Neural-network predictions for possibly hypothetical materials (not calculations).

ML-r2SCAN+rVV10 with HSE06 band edges run on La2SiO5(010) contacted by hexagonal NbN(10-11) (remark: this method failed a lab check) finished: barrier height ΦBn = 1.61 eV
ML-r2SCAN+U, with HSE06's ε∞ run on Mn3Mo2O8(TeO3) [C2/m, #12] finished: static dielectric constant κ = 10.2
ML-r2SCAN+rVV10 with HSE06 band edges run on monolayer InSe on As(0001) (remark: this method failed a lab check) finished: barrier height ΦBn = 0.51 eV
ML-r2SCAN+rVV10 run on film of Te(10-10) on K2PtCl4(201) (remark: this method failed a lab check) finished: work of separation per unit area = 0.19 J/m^2
ML-r2SCAN+rVV10 run on P63/mmc BaNiO3(11-20) on P21/c TaON(100) (remark: this method failed a lab check) finished: work of separation per unit area = 1.60 J/m^2
ML-r2SCAN+rVV10 run on In3Hg3B2N3O6 [Pca21, #29], (010) surface finished: IP = 5.93 eV
ML-r2SCAN+rVV10 run on CuZn(110) on a Sr-terminated SrZrO3(010) substrate (remark: this method failed a lab check) finished: interface separation energy = 0.91 J/m^2
ML-r2SCAN+rVV10 run on film of BaNbO3(100) on ScAuSn(100) (remark: this method failed a lab check) finished: work of separation per unit area = 1.44 J/m^2
ML-r2SCAN+U and HSE06 run on MnF6 (manganese fluoride) [P-1, #2] finished: static dielectric constant κ = 5.63
ML-r²SCAN run on intermetallic HfCu3Al4 [P4/mmm, #123] finished: estimated energy band gap = 0.00 eV
ML-r2SCAN+rVV10 run on amorphous Al51In13Se24Te12 (remark: a learned potential made the glass) finished: Young's modulus E = 52.8 GPa
ML-r2SCAN+rVV10 with HSE06 band edges run on Mo(110) on a NaCl(001) substrate finished: barrier height ΦBn = 2.16 eV
ML-r²SCAN run on intermetallic Ir6Zn [I4/mmm, #139], (101) surface finished: surface energy = 2.55 J/m^2
ML-DD-RSH-CAM with spin-orbit coupling run on CsLi3BeP2 [P-6m2] finished: estimated energy band gap = 2.04 eV
ML-r2SCAN+rVV10 with HSE06 band edges run on ZnSiO3(110) on a Bi2Te3(0001) substrate finished: valence band offset Ev(ZnSiO3) − Ev(Bi2Te3) = -3.24 eV
ML-r²SCAN run on intermetallic LiGa3 [I4/mmm, #139] finished: intrinsic resistivity at 300 K = 12.6 micro-ohm cm
ML-r2SCAN+rVV10 run on BaZnSn2Se6 (barium zinc tin selenide) [C2/c, #15], temperature: 300 finished: isotopically pure average lattice thermal conductivity at 300 K (r2SCAN, BTE) = 0.54 W/(m K)
ML-r²SCAN run on zirconium [P63/mmc, #194], S in dilute solid solution finished: solution energy relative to the elemental solute = -1.31 eV
ML-HSE run on Ti2Cd6SnAs4O22 [Cc] finished: E_f = -1.62 eV per atom
ML-r2SCAN+U run on YMo3O6 (yttrium molybdenum oxide) [Ia-3, #206] finished: shear modulus = 52 GPa
an ML model of a dielectric-dependent hybrid with spin–orbit coupling run on LaInO3/LaSc0.75Lu0.25O3 heterostructure, coherently strained to (001)-oriented LaInO3 (remark: this method failed a lab check) finished: conduction band offset Ec(LaSc0.75Lu0.25O3) − Ec(LaInO3) = 1.33 eV
ML-r2SCAN+rVV10 run on amorphous Si62N38 oxide (remark: a learned potential made the glass) finished: gravimetric density = 2.66 g/cm^3
ML-r2SCAN+rVV10 with HSE06 band edges run on monolayer antimonene on Sc(10-10) (remark: this method failed a lab check) finished: barrier height ΦBn = 1.27 eV
ML-r2SCAN+rVV10 with HSE06 band edges run on HfS2 monolayer in contact with Ru(10-10) (remark: this method failed a lab check) finished: barrier height ΦBn = 0.56 eV